Crystal, Space group, Case, Theory, Remark, Result
bilayer of TaFeTe4, -, -, ML-r²SCAN+rVV10, this method failed a lab check, interlayer separation energy 0.36 J/m²
F-43m GaN(110) on top of P-3m1 La2O3(01-11), -, -, ML-r²SCAN+rVV10 with HSE06 band edges, -, valence-band edge of GaN above that of La2O3 0.9 eV
Ba2Ir2Sn2N, C2/m, -, ML-HSE06 hybrid DFT, -, estimated band gap 0.0 eV
"Pbam Pb3O4(100)/I-42d CuInSe2(101), coincidence cell 2", -, -, ML-r²SCAN+rVV10, this method failed a lab check, work of interfacial separation 0.7 J/m²
Fm-3m Au(100) on a P42/mnm CoF2(100) substrate, -, -, ML-r²SCAN+rVV10 with HSE06 band edges, this method failed a lab check, Ec − EF at the interface 2.5 eV
VAgFe2, P4/mmm, -, ML-r2SCAN meta-GGA, -, plasma energy 4.4 eV
rubidium hydrogen sulfate (RbHSO4), C2/c, -, ML-HSE06 hybrid DFT, -, clamped-ion dielectric permittivity ε(∞) 2.2
MgNiTe2, Cmcm, -, ML-r2SCAN meta-GGA, -, estimated band gap 0.0 eV
ZrSiS–1L-MoSi2N4 interface, -, -, ML-r²SCAN+rVV10 with HSE06 band edges, this method failed a lab check, Ec − EF at the interface 1.3 eV
monolayer MoSi2N4 on Ni(100), -, -, ML-r²SCAN+rVV10, -, work of separation without relaxation 0.8 J/m²
TlInW2O8, P-3m1, "(0001) surface, from the bulk band edges", ML-HSE06 hybrid DFT, -, VBM depth below vacuum 7.9 eV
P4/mmm TiAlN2(001) [rock salt (100)] on a F-43m BN(110) substrate, -, -, ML-r²SCAN+rVV10 with HSE06 band edges, this method failed a lab check, Ec − EF at the interface 2.3 eV